Surrogate-model predictions

Formula  Functional  Remark  Result
Pt3Sn(111)/IrO2(110)  estimated r2SCAN+rVV10  this method has passed no lab check, and failed one on pairs that react  work of interfacial separation per unit area 2.26 J m⁻²
cubic LaCd(110)/hexagonal Ta2GaC(0001)  estimated r2SCAN+rVV10  -  interface separation energy 3 J m⁻²
D019 Ti3Al(10-10)/α-Li2O(111)  estimated r2SCAN+rVV10  this method failed a lab check: work of separation  interface separation energy 1.25 J m⁻²
cubic MgS(100)/cubic Ar(111)  estimated r2SCAN+rVV10  -  interface separation energy 0.15 J m⁻²
TaN(10-11) [P-6m2]/orthorhombic SiSe2(100)  estimated r2SCAN+rVV10  this method failed a lab check: work of separation  interface separation energy 2.25 J m⁻²
cubic Cu3Au(111)/trigonal HfTe2(0001)  estimated r2SCAN+rVV10  -  interface separation energy 0.88 J m⁻²
Pbca ZnAs(010) on Pnma LaRhO3(001)  estimated r2SCAN+rVV10  -  interface separation energy 1.68 J m⁻²
hexagonal CrSb(0001)/cubic NiAl(111)  estimated r2SCAN+rVV10  -  interface separation energy 4.65 J m⁻²
cubic Cu3Au(100)/tetragonal Cu2CdGeSe4(001)  estimated r2SCAN+rVV10  this method failed a lab check: work of separation  interface separation energy 1.67 J m⁻²
trigonal Co2AlSi2(0001)/rhombohedral RbErS2(0001)  estimated r2SCAN+rVV10  this method failed a lab check: work of separation  interface separation energy 0.39 J m⁻²
orthorhombic TiGe2(010)/B3 AlSb(111)A  estimated r2SCAN+rVV10  this method failed a lab check: work of separation  interface separation energy 1.29 J m⁻²
body-centered cubic Ta(100)/tetragonal Nb5Si3(110)  estimated r2SCAN+rVV10  -  interface separation energy 4.28 J m⁻²
t-HfO2(001)/rhombohedral NaInS2(10-14)  estimated r2SCAN+rVV10  -  interface separation energy 0.43 J m⁻²
Pm-3m ScAl3(100) on R-3m KYS2(0001)  estimated r2SCAN+rVV10  this method failed a lab check: work of separation  interface separation energy 0.26 J m⁻²
R-3m CdCN2(11-20) on P21/m HfSe3(001)  estimated r2SCAN+rVV10  -  interface separation energy 0.37 J m⁻²
P63/mmc Ti3SiC2(0001) on Pmc21 InGaN2(100) [wurtzite (11-20)]  estimated r2SCAN+rVV10  this method failed a lab check: work of separation  interface separation energy 4.14 J m⁻²
Cu3Au-type VIr3(111)/3C-Ag(100)  estimated r2SCAN+rVV10  -  interface separation energy 2.95 J m⁻²
P4mm BaTiO3(110) on Pm-3m KZnF3(110)  estimated r2SCAN+rVV10  -  interface separation energy 2.23 J m⁻²
orthorhombic Zr2Se(010)/hexagonal LiPd(10-10)  estimated r2SCAN+rVV10  -  interface separation energy 3.18 J m⁻²
tetragonal TiSb2(110)/orthorhombic AuSn4(001)  estimated r2SCAN+rVV10  -  interface separation energy 1.64 J m⁻²
hexagonal YSi2(11-20)/tetragonal Sn(110)  estimated r2SCAN+rVV10  -  interface separation energy 1.17 J m⁻²
P63mc ZnO(10-10) on Fm-3m Na2S(111)  estimated r2SCAN+rVV10  -  interface separation energy 0.8 J m⁻²
orthorhombic Sc2Se3(001)/trigonal AgScSe2(10-10)  estimated r2SCAN+rVV10  -  interface separation energy 0.47 J m⁻²
body-centered cubic Li(110)/cubic SrF2(111)  estimated r2SCAN+rVV10  this method failed a lab check: work of separation  interface separation energy 0.52 J m⁻²
tetragonal Pd4S(100)/cubic LaCd(110)  estimated r2SCAN+rVV10  -  interface separation energy 3.52 J m⁻²
tetragonal Ta2Ni(211)/antifluorite Rh2P(111)  estimated r2SCAN+rVV10  -  interface separation energy 4.61 J m⁻²
TaN(10-11) [P-6m2]/monoclinic MoO2(100)  estimated r2SCAN+rVV10  -  interface separation energy 3.36 J m⁻²
cubic LaPt2(110)/B2 TmTl(100)  estimated r2SCAN+rVV10  -  interface separation energy 3.25 J m⁻²
orthorhombic FeAl3Si2(001)/matlockite-type CaHBr(001)  estimated r2SCAN+rVV10  this method failed a lab check: work of separation  interface separation energy 0.26 J m⁻²
Pm-3m ZrRu(111) on P63/mmc SrIn2P2(0001)  estimated r2SCAN+rVV10  this method failed a lab check: work of separation  interface separation energy 3.32 J m⁻²
trigonal IrGe4(10-11)/cubic AuZn(100)  estimated r2SCAN+rVV10  -  interface separation energy 2.09 J m⁻²
Rh(001)/N-ended Ti3AlN(001)  estimated r2SCAN+rVV10  this method has passed no lab check, and failed one on pairs that react  work of interfacial separation per unit area 4.73 J m⁻²